Surrogate-model predictions for possibly hypothetical materials

ML-r2SCAN+rVV10 run on bilayer La2GeCl2 (remark: this method failed a lab check) finished: separation energy per unit area = 0.227 J/m^2
ML-r2SCAN+rVV10 run on TiSe₂ in bilayer form (remark: this method failed a lab check) finished: separation energy per unit area = 0.329 J/m^2
ML-r2SCAN+rVV10 run on bilayer Ca5P2Te4 (remark: this method failed a lab check) finished: separation energy per unit area = 0.308 J/m^2
ML-r2SCAN+rVV10 run on Ta₂PdTe₆ in bilayer form (remark: this method failed a lab check) finished: separation energy per unit area = 0.352 J/m^2
ML-r2SCAN+rVV10 run on LiI in bilayer form (remark: this method failed a lab check) finished: separation energy per unit area = 0.187 J/m^2
ML-r2SCAN+rVV10 run on ZrSeS in bilayer form (remark: this method failed a lab check) finished: separation energy per unit area = 0.278 J/m^2
ML-r2SCAN+rVV10 run on VAlPt₅ in bilayer form (remark: this method failed a lab check) finished: separation energy per unit area = 0.448 J/m^2
ML-r2SCAN+rVV10 run on two-layer 1T-AsS₂ (remark: this method failed a lab check) finished: separation energy per unit area = 0.283 J/m^2
ML-r2SCAN+rVV10 run on OsNI in bilayer form (remark: this method failed a lab check) finished: separation energy per unit area = 0.320 J/m^2
ML-r2SCAN+rVV10 run on NbIrSe₄ in bilayer form (remark: this method failed a lab check) finished: separation energy per unit area = 0.352 J/m^2
ML-r2SCAN+rVV10 run on OsNi₂Se₃ in bilayer form (remark: this method failed a lab check) finished: separation energy per unit area = 0.394 J/m^2
ML-r2SCAN+rVV10 run on bilayer TaSe4I (remark: this method failed a lab check) finished: separation energy per unit area = 0.271 J/m^2
ML-r2SCAN+rVV10 run on Bi₂S₃ in bilayer form (remark: this method failed a lab check) finished: separation energy per unit area = 0.271 J/m^2
ML-r2SCAN+rVV10 run on FeBr₃ in bilayer form (remark: this method failed a lab check) finished: separation energy per unit area = 0.202 J/m^2
ML-r2SCAN+rVV10 run on NbPdTe₅ in bilayer form (remark: this method failed a lab check) finished: separation energy per unit area = 0.357 J/m^2
ML-r2SCAN+rVV10 run on WS₂ in bilayer form (remark: this method failed a lab check) finished: separation energy per unit area = 0.344 J/m^2
ML-r2SCAN+rVV10 run on SnBi₂S₄ in bilayer form (remark: this method failed a lab check) finished: separation energy per unit area = 0.280 J/m^2
ML-r2SCAN+rVV10 run on AcLiP₂Te₆ in bilayer form (remark: this method failed a lab check) finished: separation energy per unit area = 0.277 J/m^2
ML-r2SCAN+rVV10 run on TaCrS₄ in bilayer form (remark: this method failed a lab check) finished: separation energy per unit area = 0.324 J/m^2
ML-r2SCAN+rVV10 run on bilayer Al2Te3 (remark: this method failed a lab check) finished: separation energy per unit area = 0.221 J/m^2
ML-r2SCAN+rVV10 run on HfSeTe in bilayer form (remark: this method failed a lab check) finished: separation energy per unit area = 0.292 J/m^2
ML-r2SCAN+rVV10 run on bilayer AlGeTe (remark: this method failed a lab check) finished: separation energy per unit area = 0.241 J/m^2
ML-r2SCAN+rVV10 run on MgAsTe₃ in bilayer form (remark: this method failed a lab check) finished: separation energy per unit area = 0.279 J/m^2
ML-r2SCAN+rVV10 run on Co₂Te₂O₇F₂ in bilayer form (remark: this method failed a lab check) finished: separation energy per unit area = 0.502 J/m^2